At the ML-HSE06 with spin–orbit coupling level, the junction between MgSTe (Te content 87.5%) and CdMgTe (Cd content 81.25%), coherently strained to (001)-oriented CdTe (remark: this method failed a lab check) shows a ΔE_c (Cd0.8125Mg0.1875Te relative to MgS0.125Te0.875) of -0.70 eV.
At the ML-r2SCAN+rVV10 with HSE06 band edges level, the ErAs(100) [Fm-3m]/AgAuF4(100) [I4/mcm] contact (remark: this method failed a lab check; 4f levels left out) shows a Schottky barrier height for electrons of 0.80 eV.
According to ML-HSE06 with spin–orbit coupling, the junction between InGaSb (In content 18.75%) and InAsSb (Sb content 50%), coherently strained to (001)-oriented In0.25Al0.75Sb (remark: this method failed a lab check) has a ΔE_c (InAs0.5Sb0.5 relative to In0.1875Ga0.8125Sb) of -0.41 eV.
According to ML-DFT-r2SCAN, amorphous Te66Ti24Y10 oxide (remark: a learned potential made the glass) has an ε_s of 21.9.
According to ML-DFT-r2SCAN, LiSrCuF6 (space group P312) (at 300 K) has a κ_lat without phonon-isotope scattering of 2.30 W/mK.
At the ML-DFT-r2SCAN level, triclinic HCdAlO3 (space group P-1) (calculated at 300 K) shows a κ_lat without phonon-isotope scattering of 8.7 W/mK.
According to ML-r2SCAN+rVV10, the anti-CdI2-type Ta2C(01−11)–W(110) interface (remark: this method failed a lab check) has an interfacial work of separation of 4.85 J/m².
At the ML-r2SCAN+D3 level, Ge10Se90 glass (remark: a learned potential made the glass) shows a formation energy of 0.01 eV/atom.